## fcc In, Pt as a dilute alloying solute
ML-DFT-r2SCAN results
solution energy relative to the elemental solute: -0.54 eV

## CoAl(110)/rutile-type GeO2(110) interface
ML-r2SCAN+rVV10 with HSE06 band edges results
barrier height ΦBn: 0.74 eV

## Ba6LiTlNi4O12 in Immm
ML-HSE06, on the structure from r2SCAN results
clamped-ion dielectric permittivity ε(∞): 4.59

## C16H12 in P21/c, (10-4) surface
ML-DFT-r2SCAN results
surface energy γ: 0.06 J/m^2

## aluminum-antimony-selenium glass (13 at.% Al, 9 at.% Sb and 78 at.% Se)
ML-r2SCAN+D3 results
remark: a learned potential made the glass
energy of formation per atom: -0.21 eV/atom

## orthorhombic ScGe2(010)/orthorhombic LaYO3(001) interface
ML-r2SCAN+rVV10 with HSE06 band edges results
remark: this method failed a lab check
barrier height ΦBn: 2.57 eV

## ScZnGe6 in P-1
ML-r2SCAN+rVV10 results
modulus of rigidity: 41.9 GPa

## La7GdO7Se5 in Cmcm
ML-DFT-HSE06 results
predicted E_gap: 3.22 eV

## Ta3Te5Pd3S10 in Immm
ML-DFT-HSE06 results
predicted E_gap: 0.00 eV

## TiCl3 in P63/mcm, 300 K
ML-r2SCAN+U+rVV10 results
isotopically pure lattice thermal conductivity: 4.7 W/m-K

## Cr(TeO4)F in C2/c, (110) surface plane, from the bulk band edges
ML-DFT-HSE06 results
ionization potential (IP): 8.68 eV

## amorphous Ta59Ti35Fe6 oxide
ML-DFT-r2SCAN results
remark: a learned potential made the glass
static relative permittivity: 21.8